Machine-learning estimates, not calculations

| crystal | method | remark | W_sep [J/m^2] |
|---|---|---|---|
| InSe(0001) (P6₃/mmc) deposited on Li₃Sb(111) | surrogate r2SCAN+rVV10 | - | 0.43 |
| YbIn(110) deposited on PrCd(111) | surrogate r2SCAN+rVV10 | - | 1.76 |
| Ti₂AlN(0001) deposited on AlN(0001)A | surrogate r2SCAN+rVV10 | this method failed a lab check: work of separation | 4.96 |
| Pnma ZrGe(001) on R-3m NaYS2(0001) | surrogate r2SCAN+rVV10 | this method failed a lab check: work of separation | 0.95 |
| P-3m1 HfSe2(0001) on Fm-3m PbS(111) | surrogate r2SCAN+rVV10 | - | 0.26 |
| LaCu₂(0001) deposited on Ir₄Si₅(101̄) | surrogate r2SCAN+rVV10 | - | 2.96 |
| Pd(100) deposited on NbC(100) | surrogate r2SCAN+rVV10 | - | 3.14 |
| Ir₃Si(101) deposited on PdSb₂(111) | surrogate r2SCAN+rVV10 | - | 2.76 |